Neural-network predictions for known or invented materials:

Within ML-r2SCAN + spin-orbit coupling, AgTaF6 in P42/mcm, #132 is found to have a spin splitting ΔE_VB of 0.00 meV.